Q: What does ML-DFT-r2SCAN give for CaNi2Si3 in Cmcm?
A: The −ε1/ε2 at 633 nm is 0.05.

Q: What does ML-DFT-r2SCAN give for Na12U8Au5F5 in Cm?
A: The −ε1/ε2 at 633 nm is 0.16.

Task: estimate the ML-DFT-r2SCAN result for AlPt6La2Ge in #12.
Answer: −ε1/ε2 at 633 nm 0.04

Q: What does ML-DFT-r2SCAN give for Al2RuPdSr in #119?
A: The −ε1/ε2 at 633 nm is 0.28.

Q: What does ML-DFT-r2SCAN give for CuPt9Zr2 in #7?
A: The −ε1/ε2 at 633 nm is 0.00.

Task: estimate the ML-r2SCAN+rVV10 result for AuIrCr2 in #141.
Answer: −ε1/ε2 at 633 nm 0.05

Q: What does ML-DFT-r2SCAN give for Y2HfPt2 in P4/mbm?
A: The −ε1/ε2 at 633 nm is 0.15.

Task: estimate the ML-DFT-r2SCAN result for Sr2In3BPd9Pt5 in #194.
Answer: −ε1/ε2 at 633 nm 0.20

Task: estimate the ML-DFT-r2SCAN result for TmPdZn in Pnma.
Answer: −ε1/ε2 at 633 nm 0.49

Q: What does ML-DFT-r2SCAN give for AuAgPd6 in #12?
A: The −ε1/ε2 at 633 nm is 0.66.

Task: estimate the ML-DFT-r2SCAN result for ZrPt2Th2 in #71.
Answer: −ε1/ε2 at 633 nm 0.34

Task: estimate the ML-DFT-r2SCAN result for Cu4ZrTi5 in #123.
Answer: −ε1/ε2 at 633 nm 0.15